Surrogate-model predictions

ferroelectric orthorhombic HfO$_{2}$, complex of N at an interstitial site and a La atom occupying a Hf lattice site | estimated hybrid DFT (HSE06) | E$_{bind}$ (isolated defects minus complex) for $\mathrm{La_{Hf}}$[-] + $\mathrm{N_{i}}$[-] ⇌ ($\mathrm{La_{Hf}}$-$\mathrm{N_{i}}$)[2-]: 0.16 eV
monoclinic Ga$_{2}$O$_{3}$, complex of interstitial Ga and a Mo atom occupying a Ga lattice site | estimated hybrid DFT (HSE06) | E$_{bind}$ (isolated defects minus complex) for E$_{F}$ at the CBM: 0.8 eV
GaN, complex of an Y atom occupying a Ga lattice site and a Sn atom occupying a Ga lattice site | ML-hybrid DFT (HSE06) | E$_{bind}$ (isolated defects minus complex) for $\mathrm{Sn_{Ga}}$[+] + $\mathrm{Y_{Ga}}$[0] ⇌ ($\mathrm{Sn_{Ga}}$-$\mathrm{Y_{Ga}}$)[+]: -0.03 eV
alpha-quartz GeO$_{2}$, complex of a Mo atom occupying a Ge lattice site and a F atom occupying an O lattice site | ML-estimated hybrid DFT (HSE06) | E$_{bind}$ (isolated defects minus complex) for $\mathrm{F_{O}}$[+] + $\mathrm{Mo_{Ge}}$[2+] ⇌ ($\mathrm{F_{O}}$-$\mathrm{Mo_{Ge}}$)[3+]: -1.01 eV
beta-Si$_{3}$N$_{4}$ [P6$_{3}$/m, No. 176], complex of a vacancy on the Si sublattice and a Hf atom occupying a Si lattice site | surrogate hybrid DFT (HSE06) | E$_{bind}$ (isolated defects minus complex) for neutral pair from neutral constituents: 1.34 eV
alpha-quartz SiO$_{2}$ [P3$_{2}$21, No. 154], complex of a Sc atom occupying a Si lattice site and a S atom occupying an O lattice site | ML-estimated hybrid DFT (HSE06) | E$_{bind}$ (isolated defects minus complex) for $\mathrm{S_{O}}$[2+] + $\mathrm{Sc_{Si}}$[+] + h⁺ ⇌ ($\mathrm{S_{O}}$-$\mathrm{Sc_{Si}}$)[4+]: 4.94 eV
wurtzite AlN [P63mc], Li on Al's site next to Sr on Al's site | estimated hybrid DFT (HSE06) | E$_{bind}$ (isolated defects minus complex) for $\mathrm{Li_{Al}}$[+] + $\mathrm{Sr_{Al}}$[+] ⇌ ($\mathrm{Li_{Al}}$-$\mathrm{Sr_{Al}}$)[2+]: 1.33 eV
ZrSiO$_{4}$ [I4$_{1}$/amd, No. 141], complex of a vacancy on the Zr sublattice and a Ti atom occupying a Zr lattice site | estimated hybrid DFT (HSE06) | E$_{bind}$ (isolated defects minus complex) for $\mathrm{Ti_{Zr}}$[-] + $\mathrm{V_{Zr}}$[4-] ⇌ ($\mathrm{Ti_{Zr}}$-$\mathrm{V_{Zr}}$)[5-]: -1.01 eV
θ-Al$_{2}$O$_{3}$ [C2/m, No. 12], complex of a P atom occupying an O lattice site and a Mg atom occupying an Al lattice site | ML-hybrid DFT (HSE06) | E$_{bind}$ (isolated defects minus complex) for E$_{F}$ at midgap: -0.11 eV
GaAs, complex of C at an interstitial site and a Mg atom occupying a Ga lattice site | ML-hybrid DFT (HSE06) | E$_{bind}$ (isolated defects minus complex) for $\mathrm{Mg_{Ga}}$[-] + $\mathrm{C_{i}}$[+] ⇌ ($\mathrm{Mg_{Ga}}$-$\mathrm{C_{i}}$)[0]: 0.76 eV
InP, complex of a Fe atom occupying an In lattice site and a Be atom occupying an In lattice site | estimated hybrid DFT (HSE06) | E$_{bind}$ (isolated defects minus complex) for neutral pair from neutral constituents: 0.22 eV
ZnO, complex of a N atom occupying an O lattice site and an As atom occupying an O lattice site | estimated hybrid DFT (HSE06) | E$_{bind}$ (isolated defects minus complex) for $\mathrm{As_{O}}$[+] + $\mathrm{N_{O}}$[+] ⇌ ($\mathrm{As_{O}}$-$\mathrm{N_{O}}$)[2+]: 2.05 eV